Estimated by a model fitted to DFT

Mg on the Si sublattice and B on the Si sublattice side by side in 4H-SiC in P63mc was studied in estimated HSE06 (remark: shallow levels aren't counted), where its ε(0/-1) − E_V equals 0.7 eV.
Within surrogate HSE06, the first-neighbour pair formed by substitutional Zr on the Hf site and the As-on-Hf substitution in baddeleyite-type HfO2 is found to have a defect-pair binding energy for As_Hf(+1) + Zr_Hf(0) → As_Hf–Zr_Hf(+1) of 0.04 eV.
Within surrogate HSE06, a Ca atom occupying an Al site next to interstitial F in corundum (Al2O3) is found to have a defect-pair binding energy for Ca_Al(0) + F_i(0) → Ca_Al–F_i(0) of 1.33 eV.
A complex of P replacing a Zr atom and interstitial Mn in monoclinic ZrO2 was studied in ML-predicted HSE06, where its pair binding energy at total charge 0 equals 1.72 eV.